Machine-learning estimates, not calculations

Crystal	Method	Remark	Work of separation [J/m²]
orthorhombic Ca₃SiO(110) with a hexagonal ZrTe(11-20) overlayer	ML-predicted r2SCAN+rVV10	this method failed a lab check: work of separation	1.29
I4/mmm In(101) on P63/mmc K3P(10-10)	ML-predicted r2SCAN+rVV10	this method failed a lab check: work of separation	0.66
hexagonal ThNi₂(0001) with a cubic V(110) overlayer	ML-predicted r2SCAN+rVV10	-	5.09
cubic LaSn₃(111) with a cubic Th(100) overlayer	ML-predicted r2SCAN+rVV10	-	2.14
orthorhombic Cu₃Al(100) with a hexagonal Pt₂Si₃(0001) overlayer	ML-predicted r2SCAN+rVV10	-	2.67
cubic BeS(110) with an orthorhombic Ag₂BaSnS₄(001) overlayer	ML-predicted r2SCAN+rVV10	-	0.34
cubic LuPd(100) with a monoclinic Pd₇Se₂(001) overlayer	ML-predicted r2SCAN+rVV10	-	4.26
cubic V₃Si(111) with a hexagonal NdGa₂(10-11) overlayer	ML-predicted r2SCAN+rVV10	-	3.28
orthorhombic CaAg(010) with a cubic LaMg(100) overlayer	ML-predicted r2SCAN+rVV10	-	1.06
tetragonal Ba₄As₂O(001) with a rhombohedral Bi₂Te₂Se(0001) overlayer	ML-predicted r2SCAN+rVV10	-	0.51
Fd-3m LaPt2(110) on P4mm BaTiO3(110)	ML-predicted r2SCAN+rVV10	this method failed a lab check: work of separation	1.64
tetragonal LaCuOSe(100) with a hexagonal LiO(10-10) overlayer	ML-predicted r2SCAN+rVV10	-	0.62
orthorhombic TaB(010) with an orthorhombic Pt₃Ge₂(100) overlayer	ML-predicted r2SCAN+rVV10	-	4.95
monoclinic Pd₇Se₂(001) with a hexagonal MoN(10-10) overlayer	ML-predicted r2SCAN+rVV10	-	2.78
cubic CoSi(110) with a cubic Cr₃Si(110) overlayer	ML-predicted r2SCAN+rVV10	-	5.64
cubic SrTiO₃(110) with a rhombohedral KErS₂(10-14) overlayer	ML-predicted r2SCAN+rVV10	-	0.69
tetragonal SnF₄(001) with an orthorhombic KAs(001) overlayer	ML-predicted r2SCAN+rVV10	-	0.89
tetragonal Cu₂ZnSiTe₄(001) with a cubic VIr₃(100) overlayer	ML-predicted r2SCAN+rVV10	this method failed a lab check: work of separation	2.66
TaN(10-11) [P-62m] with a TiSi₂(021) [Cmcm] overlayer	ML-predicted r2SCAN+rVV10	-	2.77
cubic CeO₂(111) with an orthorhombic SrSn(010) overlayer	ML-predicted r2SCAN+rVV10	this method failed a lab check: work of separation	1.13
cubic Ag(111) with a cubic TbMg(111) overlayer	ML-predicted r2SCAN+rVV10	-	2.14
orthorhombic RuGa₂(010) with a tetragonal Sn(110) overlayer	ML-predicted r2SCAN+rVV10	this method failed a lab check: work of separation	2.18
tetragonal ZnSb₂O₆(100) with a cubic ZrN(100) overlayer	ML-predicted r2SCAN+rVV10	this method failed a lab check: work of separation	3.06
tetragonal BaHCl(001) with a hexagonal Dy(10-11) overlayer	ML-predicted r2SCAN+rVV10	this method failed a lab check: work of separation	0.51
Sr(001)/HfN(001) interface	ML-predicted r2SCAN+rVV10	this method has passed no lab check, and failed one on pairs that react	1.05
Pm-3m HoMg(100) on R3m MoS2(0001)	ML-predicted r2SCAN+rVV10	this method failed a lab check: work of separation	1.83
Ce(001)/LaGaO₃(120) interface	ML-predicted r2SCAN+rVV10	this method failed a lab check: a work of adhesion's change between two substrates	2.24
Pnma Ni2Ge(100) on Pnma Sb2S3(100)	ML-predicted r2SCAN+rVV10	this method failed a lab check: work of separation	0.98
tetragonal MnIr(101) with a cubic YPo(100) overlayer	ML-predicted r2SCAN+rVV10	-	2.48
I-4 Zr3Te(110) on P21/m ZrTe3(001)	ML-predicted r2SCAN+rVV10	-	2.68
cubic ZnS(100) with a TaN(10-10) [P-6m2] overlayer	ML-predicted r2SCAN+rVV10	this method failed a lab check: work of separation	0.57
cubic ScNi₂(111) with an orthorhombic Ru₅Si₃(100) overlayer	ML-predicted r2SCAN+rVV10	-	4.6